formula & space group & functional & reflectance R (hν < E$_g$) \\
\hline
Nd2NiO4 & Immm & ML-HSE06 & 0.13 \\
Cu$_2$TaAlS$_4$ & I-4, no. 82 & ML-r2SCAN & 0.25 \\
MgNiSnF6 & P312 & ML-r2SCAN & 0.059 \\
NaY2TaO6 & P21/c & ML-r2SCAN & 0.11 \\
Co$_3$O$_2$(GdO$_3$) & Pbam, no. 55 & ML-HSE06 & 0.16 \\
PbW2O8 & P2/c & ML-HSE06 & 0.13 \\
MgZnTeS & R3m, no. 160 & ML-r2SCAN and r2SCAN+rVV10 & 0.16 \\
ZrTeS$_4$ & P2/c, no. 13 & ML-r2SCAN & 0.28 \\
BiSbTeSe$_2$ & R3m, no. 160 & ML-r2SCAN+U and PBEsol+U & 0.44 \\
Cs$_2$K$_4$Na$_7$Fe$_5$O$_{13}$ & P-1, no. 2 & ML-HSE06 & 0.08 \\
SrCaZnAsP & Cmc2$_1$, no. 36 & ML-r2SCAN & 0.24 \\
CaNi$_2$HgPd$_2$F$_{12}$ & Pc, no. 7 & ML-HSE06 & 0.060 \\